Surrogate-model predictions

Q: What does ML-HSE06 give for La on Hf's site next to W on Hf's site in ferroelectric orthorhombic HfO2 (remark: shallow levels aren't counted)?
A: The ε(-1/-2) above the valence band maximum is 4.91 eV.

Q: What does surrogate HSE06 give for the 1NN complex of one Hf atom in place of a host Zr atom with one W atom in place of a host Zr atom in monoclinic ZrO2 (remark: shallow levels aren't counted)?
A: The 0/-1 ionization level above the VBM is 4.83 eV.

Q: What does ML-HSE06 give for a complex of the Sb-on-Mo substitution and W occupying one Mo site at nearest-neighbour separation in bulk 2H-MoS2?
A: The Fermi-level-dependent binding energy at the conduction band's bottom is -0.11 eV.

Task: estimate the ML-estimated HSE06 result for an extra Mn atom between lattice sites paired with an interstitial Mn atom at nearest-neighbour distance in C [Fd-3m].
Answer: neutral-state association energy 2.92 eV

Task: estimate the surrogate HSE06 result for tin in place of one gallium atom paired with interstitial cobalt in wurtzite GaN.
Answer: E_B (neutral) -0.2 eV

Task: estimate the estimated r2SCAN result for Sc on interstitial sites in charge state +3 in zinc-blende ZnSe.
Answer: long-range migration barrier 1.38 eV

Q: What does ML-estimated HSE06 give for a nearest-neighbor pair of lanthanum at a gallium site and a cadmium atom occupying a gallium site in zinc-blende GaP [F-43m]?
A: The binding energy for all-neutral constituents is 0.16 eV.

Task: estimate the ML-predicted HSE06 result for Sr hopping via vacancies in InP [F-43m] (zinc-blende, on In's site, paired with a vacancy of In, charge -4).
Answer: migration barrier 2.14 eV

Q: What does estimated r2SCAN give for the Cu_Be–V_Be complex [-3] in wurtzite BeO?
A: The kinetic barrier to long-range diffusion is 1.8 eV.

Task: estimate the ML-estimated HSE06 result for a complex of a Te_Ge substitution and a germanium atom at an interstitial site in alpha-Ge.
Answer: reaction energy gain for Te_Ge(+2) + Ge_i(0) → Te_Ge–Ge_i(+2) 0.19 eV

Task: estimate the ML-HSE06 result for the nearest-neighbour configuration of the B_Al substitutional defect and the Si-on-Al substitution in rhombohedral LaAlO3.
Answer: fixed-charge binding energy for B_Al(+1) + Si_Al(+1) → B_Al–Si_Al(+2) 0.04 eV

Task: estimate the ML-predicted HSE06 result for the F interstitial directly beside the Ca_Sn substitutional defect in rutile SnO2 (remark: shallow levels aren't counted).
Answer: -2/-3 thermodynamic level (from VBM) 2.2 eV

Task: estimate the ML-predicted HSE06 result for Br on O's site next to Y on Zr's site in HfZrO4 [Pc] (an ordered alloy).
Answer: binding energy of the complex formed via Br_O(+1) + Y_Zr(-1) → Br_O–Y_Zr(0) 0.32 eV

Task: estimate the surrogate HSE06 result for the Sn_Ge-O_i complex in rutile GeO2.
Answer: complex binding energy for total charge +2 0.01 eV

Task: estimate the estimated HSE06 result for the 0 state of Nb(i) in InGaAs2 (ordered zinc-blende).
Answer: migration barrier 1.04 eV

Task: estimate the ML-HSE06 result for Ba at a site normally held by Mg immediately neighbouring the Se_O substitutional defect in B1 MgO (remark: shallow levels aren't counted).
Answer: E(+2/+1) − E_VBM 1.13 eV